Estimated by a model fitted to DFT

orthorhombic Nb3B4(101)/SiO2(001) (I-42d) interface; ML-estimated r²SCAN+rVV10 (remark: this method failed a lab check: work of separation); interfacial work of separation 2.18 J m⁻²
rhombohedral NaInS2(10-14)/orthorhombic LaScO3(100) interface; ML-estimated r²SCAN+rVV10; interfacial work of separation 0.88 J m⁻²
tetragonal TaP(101)/orthorhombic CsCuO(110) interface; ML-estimated r²SCAN+rVV10 (remark: this method failed a lab check: work of separation); interfacial work of separation 0.75 J m⁻²
Fm-3m LiBr(100) on Cmce BaB2Se6(001); ML-estimated r²SCAN+rVV10; interfacial work of separation 0.22 J m⁻²